Estimates, from a fitted model

For each compound: ML-estimated lattice thermal conductivity [W/(m K)]; ML-estimated formation enthalpy [eV/atom]
Hf1 Pd1 Sb1 = 2.42 -0.77
As1 Mo1 Te3 = 1.89 -0.20
In0.25Ga1.75Te3H6O12 = 2.03 -1.3
CaCoBi (space group F-43m) = 3.04 -0.40
As9 Co6 In4 P1 Sr3 = 2.75 -0.52
Sb1 Se3 Si1 = 1.36 -0.39
Pr$_{0.765}$Ce$_{0.135}$Ru$_{4}$Bi$_{12}$ = 0.75 -0.13
Cu2 La7 = 1.40 -0.10
C2 Li2 N3 Y1 = 4.24 -0.80
B2 Eu5 Sb6 = 1.37 -0.78
Ca1 Mn2 Zn2 = 5.7 -0.15
ErAl2AgO5 = 7.6 -3.0
Ba1 Ca2 Sb2 = 2.33 -1.2
O1 S1 Ti1 = 4.44 -2.3
LuAgSb2 = 2.00 -0.60
Dy1 Pd5 Si2 = 2.09 -0.9
Au1 Cd1 Ga1 = 1.49 -0.20
Al3 Os1 = 5.5 -0.48
Yb0.94Fe2.8Co1.2Sb12.07 = 1.35 -0.20
Mg$_{0.8}$As$_{0.2}$ = 2.29 -0.32
CdSnSb2 = 2.74 -0.05
LiZn0.7Mg0.3P = 5.2 -0.74
CuIrZn = 4.87 -0.14
Ni2 Pt1 W1 = 6.7 -0.19